Cr(100)/ML GaTe junction / ML-r2SCAN+rVV10 / unrelaxed work of separation: 3.29 J/m²